Estimates, from a fitted model

ML-estimated fundamental gap [electron-volts]:
TeCuPbF is 1.21
Rb4Ta10Cu3Se19 is 0.36
Mg₂Ge₀.₇₄Si₀.₂₆ is 0.70
NaScSe₃Zn is 1.94
LuO₃PS (No. 2) is 5.33
FeGeS₃ is 1.70
NaPS₁₀V₂ is 1.44
GdFe₂BiO₅.₇S₀.₃ is 1.81
BiOF₀.₉₅Cl₀.₀₅ is 3.73
AlBa₂GdSe₅ is 2.57
Cd₄In₅KSe₁₂ is 1.70
Ag₂CoO₂Pb₂Se₂ is 0.94
Ca₂NbO₆Sm is 3.93
Ag₃BaPS₅ is 2.41
Na2EuBeSb2 is 0.79
Tb₀.₀₂Ce₀.₉₈V₂BiO₈ is 1.73